* V4CoP (space group P4/mcc): ML-r2SCAN second-order elastic constant C11 363 GPa
* Ba-Cu-Ga compound Ba2CuGa (space group Cmcm, no. 63): ML-r2SCAN second-order elastic constant C11 37 GPa
* CoRh4Zn2Ga (space group P4/mmm): ML-r2SCAN second-order elastic constant C11 348 GPa
* Mg-Hf-Zr compound MgHfZr6 (space group P4/mmm, no. 123): ML-r2SCAN second-order elastic constant C11 130 GPa
* Sc-Zn-In compound Sc6Zn5In (space group Cmmm, no. 65): ML-r2SCAN second-order elastic constant C11 169 GPa
* CaYNi8C2 (space group P6/mmm): ML-r2SCAN second-order elastic constant C11 257 GPa
* Ba-Rh-Sn compound Ba2Rh2Sn3 (space group C2/m, no. 12): ML-r2SCAN second-order elastic constant C11 86 GPa
* Ga3Ge2OY3 (space group Im-3m, no. 229): ML-r2SCAN second-order elastic constant C11 125 GPa
* V6AuGa (space group Pm-3): ML-r2SCAN second-order elastic constant C11 289 GPa
* Ag6Cu2La24NbZn3 (space group Cm, no. 8): ML-r2SCAN second-order elastic constant C11 55 GPa
* N4SiWZn (space group Pc, no. 7): ML-r2SCAN second-order elastic constant C11 276 GPa
* HfCo2Si2 (space group Pbcm): ML-r2SCAN second-order elastic constant C11 355 GPa
* Ba-Zn-Ir compound BaZn2Ir2 (space group I4/mmm, no. 139): ML-r2SCAN second-order elastic constant C11 153 GPa
* zinc platinum thallium sulfide (ZnPtTlS4) (space group Imma, no. 74): ML-r2SCAN second-order elastic constant C11 109 GPa
* Sr-Ag compound SrAg4 (space group I4/mmm, no. 139): ML-r2SCAN second-order elastic constant C11 69 GPa
* Tm-Ti-Sm compound TmTiSm (space group P4/nmm, no. 129): ML-r2SCAN second-order elastic constant C11 83 GPa